Estimates, from a fitted model

For each compound: ML-estimated bulk modulus [GPa]; ML-estimated volume per atom V₀ [Å³ per atom]; ML-estimated Debye temperature [kelvin]; ML-estimated Young's modulus [GPa]; ML-estimated thermal conductivity κ [W/(cm K)]
Cu2AlY2 (P4/mbm, No. 127) | 73 20 270 73 0.15
V2Nb | 180 15.3 319 108 0.14
BiSe2 (C2/m, No. 12) | 34 27 149 37.5 0.011
MgPd1.23Ni0.02Sb | 90 19.2 277 95 0.29
K0.3Cs1.7Hg3S4 | 26 29 139 30.6 0.0041
GaAs0.05P0.95O4 | 40 12.7 402 67 0.037
Gd0.4Yb1.6Sn2O7 | 190 12.5 484 236 0.028
Zn3O2 (P-3m1, No. 164) | 110 12.6 363 109 0.037
SmB2C2 | 130 10.6 600 253 0.43
Mg2CdRbF7 | 67 13.7 385 87 0.020
Sb0.25In0.75I3 | 11 43 106 15.4 0.0037
Gd3Si2Pd9Sn3 (P-62m) | 120 18.1 230 107 0.11
Sr5Cu2H6CS3O21 | 56 11.7 378 66 0.016
N15Si4 | 35 13.4 523 71 0.26
DySb2Pt4 | 150 19.0 184 99 0.073
Ho8.12AuP4.88 | 90 22 261 126 0.049
Er1.8Y0.2Mg4N6C | 110 12.9 466 144 0.035
Yb4Sr3O9 | 120 14.8 382 155 0.029
B0.1Ga0.9F3 | 33 11.7 419 88 0.054
TaC0.5742As0.4158 | 260 13.5 414 334 0.21
Ce7Li3 | 19 32 150 26.5 0.078
MoMnS4 | 38 21 254 50.1 0.059
Fe0.16Ni0.84 | 180 11.1 452 220 1.1
BiPrTeO6 | 130 14.8 347 135 0.024